Estimated by a model fitted to DFT

Q: What does surrogate HSE06 give for a nearest-neighbor pair of interstitial cobalt and a vacant zirconium site in Hf0.5Zr0.5O2 in hafnia's polar orthorhombic form, with Hf and Zr in alternate (001) planes (remark: shallow levels aren't counted)?
A: The -1/-2 level below the conduction band minimum is 3.24 eV.

Task: estimate the ML-HSE06 result for an interstitial O atom and the Zn-on-Ga substitution on neighbouring sites in zinc-blende GaAs.
Answer: binding energy associated with Zn_Ga(-1) + O_i(0) → Zn_Ga–O_i(-1) 0.03 eV